Estimates, from a fitted model

Columns: ML-estimated energy gap [eV]; ML-estimated formation energy [eV/atom]; ML-estimated thermal conductivity [W/(m K)]
R-3m NaHoSe2: 3.1, -1.9, 2.79
Si0.03C0.97: 4.8, 0.00, 758
Sc₄Dy₂Se₆S₃: 1.5, -2.1, 1.79
Eu₀.₅₈Ba₀.₄₂Cd₂As₂: 0.68, -0.72, 1.79
Ce₂SN₂: 1.8, -2.0, 5.7
Cu4Ge7Se16: 1.3, -0.36, 2.12
Cmcm Ta₂SrN₄: 1.3, -1.3, 4.39
La3Y2.6Ho10.4O24: 5.5, -3.9, 2.74
ZnK₆Se₄: 2.8, -1.3, 1.25
BaSnTe₄Cu₂: 0.8, -0.64, 0.87
Al₀.₈₂In₀.₁₈As₀.₇₅Sb₀.₂₅: 1.7, -0.45, 7.4
ZnTb₂Se₄: 1.8, -1.7, 1.75
Ca₁₀Si₁₆B₆O₅₁: 7.8, -3.2, 2.61
Ag₃NbSe₄: 2.0, -0.45, 0.99
Ba₁.₈Sr₀.₂TmGaTe₅: 1.1, -1.4, 0.62
CrSnBO₄: 2.2, -2.2, 3.62
HfRb₄Te₄: 2.4, -1.2, 0.59
Hg2InAgTe4: 0.19, -0.23, 1.01
ScP₀.₀₃N₀.₉₇: 1.1, -2.1, 17.3
As0.98Cd0.06Te0.02In0.94: 0.54, -0.27, 8.0
AuCdCsSe₂: 2.4, -0.79, 0.55
C2/m AuBi₂Se₄I: 0.8, -0.24, 0.495
Al₂BaSe₄: 4.2, -1.6, 1.41
Rb₅PO₄Se: 3.4, -2.0, 0.76
PbTl₄S₃: 0.8, -0.38, 0.59
Mg₃N₁.₉₆Mo₀.₀₄: 2.7, -1.0, 9.2
Br₂Cl₄K₂Zr: 3.7, -2.1, 0.77
Fe₀.₇Ti₀.₃Mn₁.₉O₄: 1.7, -2.1, 4.12
P3₁21 S₀.₈₅O₀.₁₅: 2.7, -0.24, 1.83
La₀.₄₁Bi₁.₅₉S₃: 0.9, -0.73, 0.64
Sr₀.₇₅Ba₀.₂₅CrO₄: 2.6, -2.5, 2.57
LiTaH6Se2O10: 4.7, -1.4, 1.15